Approximate values: calculated results with some random noise added.

For the grain-boundary segregation free energy ΔG_seg for Ir alloyed with Rh (T = 800 K), the approximate r2SCAN meta-GGA value is about -0.30 eV.
Based on approximate r2SCAN meta-GGA, the grain-boundary segregation free energy ΔG_seg for Pd alloyed with S (T = 700 K) is estimated at -1.28 eV.
Applied to Ti alloyed with Be (T = 500 K), approximate r2SCAN meta-GGA gives the grain-boundary segregation free energy ΔG_seg as -0.39 eV.
Estimated grain-boundary segregation free energy ΔG_seg for Mo alloyed with Ir (T = 550 K) (approximate r2SCAN meta-GGA): -1.44 eV.
What does approximate r2SCAN meta-GGA give for the grain-boundary segregation free energy ΔG_seg of Ir alloyed with S (T = 650 K)? about -1.55 eV.
If you need the grain-boundary segregation free energy ΔG_seg for As in Ag at 400 K, approximate r2SCAN meta-GGA gives -0.3 eV.
As for Ag alloyed with W (T = 450 K), the grain-boundary segregation free energy ΔG_seg with approximate r2SCAN meta-GGA comes out at about -0.1 eV.
When W alloyed with Ag (T = 800 K) is treated with approximate r2SCAN meta-GGA, the grain-boundary segregation free energy ΔG_seg is -1.36 eV.
The approximate r2SCAN meta-GGA functional places the grain-boundary segregation free energy ΔG_seg for Ti alloyed with Al (T = 800 K) at about 0.00 eV.
We report the approximate r2SCAN meta-GGA grain-boundary segregation free energy ΔG_seg for Ag alloyed with Li (T = 500 K) as 0.04 eV.
Using approximate r2SCAN meta-GGA, we find that the grain-boundary segregation free energy ΔG_seg for O in Ag at 850 K is -0.6 eV.
When Pd alloyed with Tl (T = 400 K) is treated with approximate r2SCAN meta-GGA, the grain-boundary segregation free energy ΔG_seg is about -0.21 eV.
For Mo alloyed with Pt (T = 500 K), the approximate r2SCAN meta-GGA grain-boundary segregation free energy ΔG_seg is -1.50 eV.
According to approximate r2SCAN meta-GGA, the grain-boundary segregation free energy ΔG_seg for Pd alloyed with C (T = 900 K) equals about -0.03 eV.
Method: approximate r2SCAN meta-GGA; property: grain-boundary segregation free energy ΔG_seg; structure: Al alloyed with Sb (T = 400 K); value: -0.8 eV.
Here the grain-boundary segregation free energy ΔG_seg for As in hcp Co at 650 K is given by approximate r2SCAN meta-GGA as -0.23 eV.
Within the approximate r2SCAN meta-GGA approximation, the grain-boundary segregation free energy ΔG_seg for Ru alloyed with Co (T = 700 K) takes the value about -0.3 eV.
The approximate r2SCAN meta-GGA number for the grain-boundary segregation free energy ΔG_seg of Cu alloyed with Ta (T = 500 K) is about -0.7 eV.
